Surrogate-model predictions for real and hypothetical materials (not simulated directly)

[ML-r2SCAN+rVV10 with HSE06 band edges] AgZn2AlTe4 (I-42m), Si-for-Al substitution, at the defect's most favorable μ limit (remark: further charges may be stable): formation energy with Fermi level at valence band top (charge -1) = 2.76 eV
[ML-r²SCAN] La4AsN (Pmmn): plasmonic quality −ε1/ε2 at 633 nm = 0.25
[ML-r²SCAN] Tl3AsO4 (Imm2): size of hydrostatic d = 9.35 pC/N
[ML-r2SCAN+U] MnPdPt2O6 (Cmmm), 300 K: frequency below which heat is carried (50%) = 72.3 cm-1